# Approximate values from a learned model for known or invented materials (not calculations)

[ML-r2SCAN meta-GGA] Mg3NbCo4 (Pmmm, orthorhombic): interband ε2 (5 eV) = 7.09
[ML-r2SCAN meta-GGA] LaAcAl2O6 (Fm-3m, cubic), evaluated at temperature T = 300 K: lattice thermal conductivity in 100 nm grains = 7.5 W/(m K)
[ML-r²SCAN+rVV10 with HSE06 band edges] Cd4SeS3 (Pmn21), interstitial S, in the growth that favours it most (remark: further charges may be stable): formation energy with Fermi level at valence band top (charge +2) = 0.91 eV
[ML-r²SCAN+rVV10] IrC (P312, trigonal): largest atomic moment = 0.229 μB